Machine-learning estimates, not calculations

When Pd13Te3(111) (Fd-3m) on PtSn2(111) (Fm-3m) is calculated with surrogate r²SCAN+rVV10, the work per unit area to separate the interface into two free surfaces is 2.59 J m⁻².